ML estimates.

We ran ML-r²SCAN+rVV10 on a-Se-S-Sn (12 at.% S and 3 at.% Sn, balance Se) (remark: a learned potential made the glass) and found that its density ρ is 4.01 g/cc.
We ran ML-r²SCAN+rVV10 on a-Te-Ti-Se-Ge (27 at.% Ti, 15 at.% Se and 11 at.% Ge, balance Te) (remark: a learned potential made the glass) and found that its density ρ is 5.10 g/cc.
When a-Hf₂₁.₃Al₁₆.₁O₅₄.₅N₈.₁ is calculated with ML-r²SCAN+rVV10 (remark: a learned potential made the glass), the density ρ is 7.40 g/cc.
When amorphous tungsten phosphorus titanium lanthanum oxide (W₀.₆₅P₀.₁₅Ti₀.₁₄La₀.₀₆O₂.₆₉₅) is calculated with ML-r²SCAN+rVV10 (remark: a learned potential made the glass), the density ρ is 4.90 g/cc.